Rough figures, taken from calculations and perturbed at random

{"compound": "alpha-Al2O3", "space_group": "R-3c", "system": "single C atom replacing Al and Ge substituting for Al side by side", "method": "approximate HSE06", "+1/0 thermodynamic level (from VBM) [eV]": 5.1}
{"compound": "zinc-blende GaAs", "system": "Ga replacing an As atom next to O on the As site", "method": "approximate HSE06", "remark": "the host may rearrange around Ga_As–O_As(-3); at or just beyond a band edge in HSE06", "transition level above valence band (-1/-3) [eV]": 1.03}
{"compound": "monoclinic ZrO2", "space_group": "P21/c", "system": "substitutional silicon on the zirconium sublattice beside substitutional gallium on the zirconium sublattice", "method": "approximate HSE06", "binding energy (positive if they attract) (Ga_Zr(0) + Si_Zr(0) → Ga_Zr–Si_Zr(0)) [eV]": 1.37}
{"compound": "Hf0.5Zr0.5O2 in hafnia's polar orthorhombic form, with Hf and Zr in alternate (001) planes", "system": "vacancy left by a missing Zr atom adjacent to substitutional W on the Hf site", "method": "approximate HSE06", "remark": "v_Zr(0) can rearrange into a lower defect; the host may rearrange around v_Zr(0); v_Zr can rearrange into a lower defect; a level of W_Hf–v_Zr may be missing", "neutral binding energy [eV]": 4.76}
{"compound": "bulk 2H-MoS2", "system": "Cl on S's site next to W on Mo's site", "method": "approximate HSE06", "binding energy (Fermi level at the conduction band's bottom) [eV]": 0.07}
{"compound": "β-Si3N4", "system": "complex of substitutional C on the Si sublattice and O substituting for N", "method": "approximate HSE06", "binding energy with the Fermi level at the valence band's top [eV]": 1.28}
{"compound": "Al", "space_group": "Fm-3m", "system": "Cu_Al-V_Al pair, fcc", "method": "approximate r2SCAN", "migration barrier (in all three dimensions) [eV]": 0.76}
{"compound": "periclase (MgO)", "system": "complex of a single H interstitial and the V_Mg defect at nearest-neighbour separation", "method": "approximate HSE06", "binding energy (positive if they attract) (v_Mg(-2) + H_i(-1) → v_Mg–H_i(-3)) [eV]": -0.87}
{"compound": "4H-SiC", "system": "Al on Si's site next to Be on Si's site", "method": "approximate HSE06", "fixed-charge binding energy for Al_Si(-1) + Be_Si(-2) → Al_Si–Be_Si(-3) [eV]": -0.76}
{"compound": "m-HfO2", "system": "In_Hf substitution beside a F_O substitution", "method": "approximate HSE06", "E_B (neutral) [eV]": 5.38}
{"compound": "C-type Sc2O3", "system": "vacancy of O next to a vacancy of O", "method": "approximate HSE06", "ε(+3/+2) referenced to the valence band edge [eV]": 3.74}
{"compound": "C", "space_group": "Fd-3m", "system": "H atom at an interstitial site beside a H atom at an interstitial site", "method": "approximate HSE06", "binding energy, neutral complex from neutral partners [eV]": 2.65}
{"compound": "cubic BN", "system": "vacancy left by a missing B atom immediately neighbouring a single N vacancy", "method": "approximate HSE06", "thermodynamic charge transition level (0/-1) from the valence band [eV]": 2.37}
{"compound": "c-In2O3", "system": "nearest-neighbour configuration of the Ga-on-In substitution and the In vacancy", "method": "approximate HSE06", "binding energy (attraction positive) for Ga_In(0) + v_In(-3) → Ga_In–v_In(-3) [eV]": 0.08}
{"compound": "diamond cubic Si", "space_group": "Fd-3m", "system": "Fe at an interstitial site adjacent to the In_Si substitutional defect", "method": "approximate HSE06", "binding energy (positive if they attract) (between neutral defects) [eV]": 1.13}
{"compound": "ZnS", "system": "O_S with a neighbouring V_S [0], zinc-blende", "method": "approximate r2SCAN", "migration barrier (in all three dimensions) [eV]": 2.59}
{"compound": "wurtzite AlN", "space_group": "P63mc", "system": "1NN complex of a vacant N site with the C_N substitutional defect", "method": "approximate HSE06", "fixed-charge binding energy (q = 0) [eV]": 0.72}
{"compound": "wurtzite ZnO", "space_group": "P63mc", "system": "nearest-neighbor pair of a Si_Zn substitution and In substituting for Zn", "method": "approximate HSE06", "pair binding energy for a Fermi level at the valence band's top [eV]": -0.81}
{"compound": "rutile TiO2", "space_group": "P42/mnm", "system": "F substituting for O paired with an O vacancy", "method": "approximate HSE06", "remark": "sensitive to the host's soft mode", "reaction energy gain for F_O(0) + v_O(+1) → F_O–v_O(+1) [eV]": 0.35}
{"compound": "fluorite CaF2", "system": "nearest-neighbor pair of a H atom at an interstitial site and a H interstitial", "method": "approximate HSE06", "reaction energy gain for H_i(-1) + H_i(+1) → H_i–H_i(0) [eV]": 3.56}
{"compound": "La2O3", "space_group": "P-3m1", "system": "0 state of Ar in interstitial configuration, hexagonal", "method": "approximate HSE06", "long-range migration barrier (within the (0 0 1) plane) [eV]": 0.72}
{"compound": "wurtzite GaN", "system": "Ge at a Ga site paired with Li on the Ga site", "method": "approximate HSE06", "complex binding energy with E_F at the valence band's top [eV]": 0.01}
{"compound": "SiO2", "space_group": "P3221", "system": "interstitial P atom carrying total charge +1, α-quartz", "method": "approximate HSE06", "remark": "The lowest form's or the saddle's largest moves, in the smaller cell and then in HSE06, add up to over 0.8 Å, so HSE06's value is less sure", "kinetic barrier to long-range diffusion (along [0 0 1]) [eV]": 1.27}
{"compound": "zinc-blende SiGe", "system": "C replacing a Si atom paired with an extra, interstitial H atom, an ordered alloy", "method": "approximate HSE06", "remark": "C_Si–H_i(-1) can rearrange into a lower defect; C_Si–H_i can rearrange into a lower defect", "position of the 0/-1 level above the VBM [eV]": 1.26}
{"compound": "TaN", "space_group": "P-6m2", "system": "vacancy-mediated S diffusion, WC-type, on N's site, paired with a vacancy of N", "method": "approximate r2SCAN", "hopping barrier for long-range diffusion (within the (0 0 1) plane) [eV]": 4.63}
{"compound": "beta-Ga2O3", "space_group": "C2/m", "system": "Cl_O-Fe_Ga complex", "method": "approximate HSE06", "binding energy (attraction positive) for Cl_O(+1) + Fe_Ga(-1) → Cl_O–Fe_Ga(0) [eV]": 0.88}
{"compound": "orthorhombic Si2N2O", "system": "interstitial H paired with one B atom in place of a host Si atom at nearest-neighbour distance", "method": "approximate HSE06", "pair binding energy at total charge 0 [eV]": 1.96}
{"compound": "zinc-blende AlAs", "system": "interstitial H next to interstitial H", "method": "approximate HSE06", "remark": "at or just beyond a band edge in HSE06", "0/-2 level relative to the VBM [eV]": 2.14}